Sc2CrB6 in Pbam, no. 55 | ML-DFT (r2SCAN) | G 220 GPa
BaMn2CdAsP3 in P-1, no. 2, temperature: 300 | ML-DFT (r2SCAN) | average lattice thermal conductivity κ_L at 300 K without isotope scattering (Boltzmann transport equation, r2SCAN) 1.6 W/m-K
RuAl (110) on ZnTiO3 (0001) | ML-r2SCAN+rVV10 (remark: this method failed a lab check) | interfacial work of separation 1.3 J m-2
SnB2Te4 in I-42m, no. 121 | ML-r2SCAN+rVV10 | CBM effective mass 0.4 m_0
bilayer WSSe | ML-r2SCAN+rVV10 (remark: this method failed a lab check) | work of adhesion 0.35 J m-2
ML GeS/In (001) interface | ML-r2SCAN+rVV10 | work of separation without relaxation 0.5 J m-2
Ge9Sb31Te36S24 glass | ML-r2SCAN+rVV10 (remark: a learned potential made the glass) | mass per unit volume 5.1 g/cm3
film of I4/mmm Ca4Bi2O (001) on Fm-3m HfO2 (111) | ML-r2SCAN+rVV10 with HSE06 band edges | valence band offset ΔE_v (positive if lower in HfO2) 4.6 eV